Task: estimate the ML-r2SCAN+rVV10 result for nickel(001) on a tantalum hemicarbide (01−11) substrate (remark: this method failed a lab check).
Answer: work of separation 4.52 J/m²

Task: estimate the ML-r2SCAN+rVV10 result for nickel(001) on a Ti-terminated Ti2AlC(0001) substrate (remark: this method failed a lab check).
Answer: work of separation 5.63 J/m²

Q: What does ML-r2SCAN+rVV10 give for lead(001) on a ceria(111) substrate (remark: this method failed a lab check)?
A: The work of separation is 0.60 J/m².

Q: What does ML-r2SCAN+rVV10 give for indium(101) on a dititanium nitride (110) substrate (remark: this method failed a lab check)?
A: The work of separation is 2.59 J/m².

Q: What does ML-r2SCAN+rVV10 give for palladium(001) on a N-terminated ditantalum nitride (11−21) substrate (remark: this method failed a lab check)?
A: The work of separation is 3.17 J/m².

Task: estimate the ML-r2SCAN+rVV10 result for Rh(111) on Ti-ended Ti2SnC(0001) (211 MAX structure) (remark: this method failed a lab check).
Answer: work of separation 6.11 J/m²

Task: estimate the ML-r2SCAN+rVV10 result for Cu3Au(111) on a dititanium nitride (101) substrate (remark: this method failed a lab check).
Answer: work of separation 2.83 J/m²

Q: What does ML-r2SCAN+rVV10 give for tungsten(110) on a Si-terminated trivanadium silicide (111) substrate (remark: this method failed a lab check)?
A: The work of separation is 4.82 J/m².